Estimates, from a fitted model

Table. ML-estimated Debye characteristic temperature [kelvins].
BiFeAs3F21: 205
SrNi2Sb2: 233
Y2B8O15: 775
LuZnMn4: 333
LuPtSi: 269
LuZr2Pd5: 256
SrZnAsF (P4/nmm): 324
Hf0.5Zr0.5N0.97O0.01: 481